These calculated values have been blurred a little, so none is exact

compound  symmetry  case  theory  remark  result
polar orthorhombic HfO2  -  missing O atom beside a C atom occupying an O site  approximate HSE06  the host may rearrange around C_O–v_O(+8); C_O–v_O(+8) may not be converged; the host may rearrange around C_O–v_O(+6); C_O–v_O(+6) may not be converged  transition level above valence band (+8/+6) 1.6 eV
4H-silicon carbide  P63mc  vanadium substitutional on Si neighboring a Si antisite on the C site  approximate HSE06  -  transition level above valence band (+1/0) 1.72 eV